Machine-learning estimates, not calculations

With ML-predicted r²SCAN+rVV10, we obtain for a film of Pm-3m HoRh(100) on P4/nmm Ta2Se(001) a work of separation of 1.94 J/m². With ML-predicted r²SCAN+rVV10, we obtain for Pm-3m SrTiO3(110) on Fd-3m ZnAl2O4(110) a work of separation of 2.84 J/m². Calculations on a film of R-3c LaAlO3(10-14) on Pnma YCrO3(100) with ML-predicted r²SCAN+rVV10 yield a work of separation of 3.53 J/m². With ML-predicted r²SCAN+rVV10, we obtain for a film of Fm-3m Co(100) on Pc Ag2ZnSiO4(010) (remark: this method failed a lab check: work of separation) a work of separation of 1.75 J/m². With ML-predicted r²SCAN+rVV10, we obtain for P63mc Ru7B3(0001) on Fd-3m LaRu2(100) a work of separation of 4.16 J/m². With ML-predicted r²SCAN+rVV10, we obtain for a film of P4_2/mnm MgF2(110) on Cmcm InVO4(010) a work of separation of 0.63 J/m². Calculations on a film of P2_1/m HfTe3(001) on P6_3/mmc Zn(0001) with ML-predicted r²SCAN+rVV10 yield a work of separation of 0.59 J/m². Calculations on a film of I-42m NiSi3P4(102) on P2/c Lu2WO6(001) with ML-predicted r²SCAN+rVV10 yield a work of separation of 1.78 J/m². Calculations on P-6m2 TaN(11-20) on Fd-3m ScNi2(111) with ML-predicted r²SCAN+rVV10 yield a work of separation of 3.95 J/m². With ML-predicted r²SCAN+rVV10, we obtain for I41/amd TaBO4(110) on R-3m TlBiS2(10-14) a work of separation of 0.39 J/m². With ML-predicted r²SCAN+rVV10, we obtain for a film of P2_1/m In6S7(001) on Fm-3m PbSe(111) a work of separation of 0.29 J/m². Calculations on P31c Ge3N4(10-10) on F-43m LiZnN(110) with ML-predicted r²SCAN+rVV10 yield a work of separation of 2.42 J/m². With ML-predicted r²SCAN+rVV10, we obtain for a film of I4/mcm Ta5Ge3(101) on P2_1/c MoO2(10-1) a work of separation of 3.08 J/m². Calculations on a film of I4/mmm Sr2TiO4(001) on Cmc2_1 ZrGeTe4(010) with ML-predicted r²SCAN+rVV10 yield a work of separation of 0.32 J/m². Calculations on a film of Pnnm Zr2Se(100) on Pm-3m Sr3SnO(110) with ML-predicted r²SCAN+rVV10 yield a work of separation of 0.81 J/m². Calculations on a film of Pm-3m YbPd(110) on C2/m In2Si2O7(110) with ML-predicted r²SCAN+rVV10 (remark: this method failed a lab check: work of separation) yield a work of separation of 2.05 J/m². With ML-predicted r²SCAN+rVV10, we obtain for a film of P6_3/mmc C(0001) on P6_3/mmc Li3As(10-11) (remark: this method failed a lab check: work of separation) a work of separation of 0.46 J/m². Calculations on P21/c Pd7Se2(001) on Pmmn RuB2(110) with ML-predicted r²SCAN+rVV10 yield a work of separation of 2.85 J/m². Calculations on Fm-3m Pt(110) on P63/mmc Sr(10-11) with ML-predicted r²SCAN+rVV10 yield a work of separation of 3.56 J/m². With ML-predicted r²SCAN+rVV10, we obtain for a film of Fm-3m Cu(111) on I4_1/amd Sn(100) a work of separation of 2.06 J/m². Calculations on Ti(0001) on top of TiSi2(010) (C49 structure) with ML-predicted r²SCAN+rVV10 (remark: this method has passed no lab check, and failed one on pairs that react) yield a work of separation of 4.66 J/m². With ML-predicted r²SCAN+rVV10, we obtain for Pm-3m TiRe(110) on Pbca ZnSb(100) (remark: this method failed a lab check: work of separation) a work of separation of 2.86 J/m². With ML-predicted r²SCAN+rVV10, we obtain for a film of R-3 CaPtF6(01-12) on P-3m1 MgAl2C2(0001) a work of separation of 2 J/m². Calculations on P6/mmm ScB2(0001) on I-4 Zr3Te(110) with ML-predicted r²SCAN+rVV10 yield a work of separation of 7.52 J/m².